1. scandium(III) sulfide (C2/m, no. 12), sulfur vacancy (V_S) diffusion, ion charge: -2, path: the easiest: ML-HSE06 on a learned potential's paths migration energy barrier 1.66 eV
2. In2BSb3 (I-4m2), Sb migration by the interstitial mechanism, path: the easiest: ML-HSE06 on a learned potential's paths migration energy barrier 0.38 eV
3. barium carbonate (Pnma, no. 62), barium vacancy (V_Ba) diffusion, ion charge: 2, path: the easiest: ML-r2SCAN on a learned potential's paths migration energy barrier 1.09 eV
4. Cd3CaO4 (Pbca), Cd migration by the vacancy mechanism, charge: 2, path: the easiest: ML-r2SCAN on a learned potential's paths migration energy barrier 0.82 eV
5. ordered ZnTe0.25Se0.75 (I-42m, no. 121), tellurium vacancy (V_Te) diffusion, ion charge: 2, path: the easiest: ML-r2SCAN on a learned potential's paths migration energy barrier 1.80 eV
6. calcium zirconium oxide Ca3Zr2O7 (I4/mmm, no. 139), oxygen vacancy (V_O) diffusion, ion charge: -2, path: the easiest: ML-HSE06 on a learned potential's paths migration energy barrier 0.52 eV
7. ordered BeTe0.8Se0.2 (I-4m2, no. 119), diffusion of interstitial selenium, path: the easiest: ML-HSE06 on a learned potential's paths migration energy barrier 0.48 eV
8. gadolinium silver oxide GdAgO2 (P6_3/mmc, no. 194), gadolinium vacancy (V_Gd) diffusion, ion charge: 3, path: the easiest: ML-HSE06 on a learned potential's paths migration energy barrier 2.19 eV
9. In6WO12 (R-3), O migration by the vacancy mechanism, charge: -2, path: the easiest: ML-HSE06 on a learned potential's paths migration energy barrier 0.95 eV
10. calcium zirconium oxide Ca2ZrO4 (Pbam, no. 55), calcium vacancy (V_Ca) diffusion, ion charge: 2, path: the easiest: ML-r2SCAN on a learned potential's paths migration energy barrier 0.80 eV
11. barium tantalum oxide Ba2Ta5O9 (P4/mmm, no. 123), oxygen vacancy (V_O) diffusion, path: the easiest: ML-r2SCAN on a learned potential's paths migration energy barrier 1.72 eV
12. yttrium magnesium titanium sulfide YMgTiS4 (Imma, no. 74), diffusion of interstitial sulfur, path: the easiest: ML-HSE06 on a learned potential's paths migration energy barrier 0.33 eV
13. Cu2SiO4 (Pnma), Cu migration by the vacancy mechanism, charge: 2, path: the easiest: ML-HSE06 on a learned potential's paths migration energy barrier 1.05 eV
14. gallium antimonide (F-43m, no. 216), gallium vacancy (V_Ga) diffusion, ion charge: 3, path: the easiest: ML-r2SCAN+rVV10 on a learned potential's paths migration energy barrier 1.58 eV
15. strontium calcium gallium germanide Sr7CaGa6Ge2 (R3, no. 146), strontium vacancy (V_Sr) diffusion, path: the easiest: ML-r2SCAN on a learned potential's paths migration energy barrier 0.68 eV
16. nitrogen (Fd-3m, no. 227), nitrogen vacancy (V_N) diffusion, path: the easiest: ML-r2SCAN on a learned potential's paths migration energy barrier 0.99 eV